Neural-network predictions for materials that may not exist (not first-principles results).

Compound, Symmetry, System, Functional, Remark, Result
EuCdAl5O10, P21/c, -, ML-r2SCAN, -, effective mass (holes) 14.1 m_e
Cr3(P2S7)2, P-1, -, ML-HSE06, -, predicted VBM–CBM gap 1.93 eV
ErSi/F-terminated diamond (110) interface, -, -, ML-r²SCAN with HSE06 band edges, this method failed a lab check; 4f levels left out, n-type barrier height 0.72 eV
Ta₂O₅ (100) with a Pd (111) overlayer, -, -, ML-r²SCAN+rVV10, this method failed a lab check, work of separation 1.07 J/m2
Ta₅Sb₄/AlN (0001) interface, -, -, ML-r²SCAN with HSE06 band edges, this method failed a lab check, n-type barrier height 2.14 eV
(Al₂O₃)₀.₄₆(SiO₂)₀.₅₄ glass, -, -, ML-HSE06, a learned potential made the glass, predicted band gap (tail states included) 5.58 eV
(Ta₂O₅)₀.₆(HfO₂)₀.₁₇₆(TiO₂)₀.₁₁₂(ZrO₂)₀.₁₁₂ glass, -, -, ML-r²SCAN with HSE06's shift, a learned potential made the glass; this method failed a lab check, predicted Tauc gap 4.58 eV
TlGdSe2, R-3m, "Gd and Tl on each other's sites, charge: 0", ML-r²SCAN+rVV10, -, site-exchange energy for two neighboring atoms 1.84 eV
Mg₂BeS₃, P31m, -, ML-TASK, -, predicted VBM–CBM gap 5.20 eV
Y₃BiO₃, C2/m, "Pb at the Bi position (PbBi), at the defect's most favorable μ limit", ML-r²SCAN with HSE06 band edges, further charges may be stable, defect formation energy with EF halfway between the VBM and CBM -0.42 eV
InP/AlSb heterojunction on a (001) InAs substrate, -, -, ML-HSE06+SOC, this method failed a lab check, VBO (InP relative to AlSb) -0.51 eV
(010) CuGa₃P₂Se₂ surface, Fmm2, -, ML-r²SCAN+rVV10, -, ionization potential (IP) 5.14 eV
Mg₄Mn₃Pd₇Pt₆, C222₁, -, ML-r2SCAN, -, resistivity ρ at 300 K 19.4 μΩ cm
(Ga₂O₃)₀.₇₇(SiO₂)₀.₂₃ glass, -, -, ML-r²SCAN+rVV10, a learned potential made the glass, energy of formation -2.13 eV/atom
amorphous Si88Al6Ca6 oxide, -, -, ML-r²SCAN+rVV10, a learned potential made the glass, energy of formation -3.01 eV/atom
cubic ZnS (110) on top of cubic ZnTe (110), -, -, ML-r²SCAN+rVV10, this method failed a lab check, work of separation 0.26 J/m2
B-terminated HfB₂ (0001) with a Pd (001) overlayer, -, -, ML-r²SCAN+rVV10, this method failed a lab check, work of separation 4.83 J/m2
(PbO)₀.₆₁₁(Nb₂O₅)₀.₂₂₉(Bi₂O₃)₀.₁₆ glass, -, -, ML-r²SCAN+rVV10, a learned potential made the glass, modulus of elasticity in tension 39.2 GPa
SnO₂ (100) with an Al (001) overlayer, -, -, ML-r²SCAN+rVV10, this method failed a lab check, work of separation 2.87 J/m2
Pr₂Sc₉Ta₆V₃O₃₉, P1̄, -, ML-HSE06, 4f levels left out, predicted VBM–CBM gap 4.04 eV
Al₀.₀₆₂₅Ga₀.₉₃₇₅N/Mg₀.₃₁₂₅Cd₀.₂₅Zn₀.₄₃₇₅O heterojunction on a (0001) Al₀.₁₈₇₅Ga₀.₈₁₂₅N substrate, -, -, ML-HSE06+SOC, this method failed a lab check, VBO (Al₀.₀₆₂₅Ga₀.₉₃₇₅N relative to Mg₀.₃₁₂₅Cd₀.₂₅Zn₀.₄₃₇₅O) 0.06 eV
GaRh, C2/m, (100) surface, ML-r2SCAN, -, surface energy σ 1.31 J/m2
SmEr₉Bi₂Pt₂Sn₇Si₃O₄₂, P3̄m1, temperature: 300, ML-r2SCAN, -, "directionally averaged lattice thermal conductivity κl at 300 K for a monoisotopic composition (Peierls–Boltzmann equation, r2SCAN) 1.95 W m-1 K-1"
La₂YMgC, P4/mmm, -, ML-r2SCAN, -, average linear thermal expansivity at T = 300 K 9.0 ppm/°C
face-centered cubic Ag, -, Zr at infinite dilution, ML-r2SCAN, -, impurity solution energy relative to its pure element 0.39 eV
Ca₆TeIrO₁₂, P1, -, ML-HSE06, -, predicted VBM–CBM gap 1.78 eV
La₀.₅Bi₀.₅AlO₃/LaInO₃ heterojunction on a (001) Ba₀.₅Pb₀.₅Hf₀.₅Ti₀.₅O₃ substrate, -, -, an ML model of a dielectric-dependent hybrid+SOC, this method failed a lab check, CBO (LaInO₃ relative to La₀.₅Bi₀.₅AlO₃) 0.71 eV
amorphous Sb4S81Te15, -, -, ML-r²SCAN+rVV10, a learned potential made the glass, mass density 2.94 g/cc
AlVWO₇, Pnma, -, ML-r2SCAN, -, total (electronic + ionic) dielectric constant 9.8
(101̄) TaNi₄P₁₆ surface, C2/c, -, ML-r2SCAN, -, surface energy σ 0.84 J/m2
indium in silver at 700 K, -, -, ML-r2SCAN, -, free energy change per solute atom on segregation from the bulk to grain boundaries -0.12 eV
2L-Cr₂Te₅, -, -, ML-r²SCAN+rVV10, this method failed a lab check, work of separation 0.463 J/m2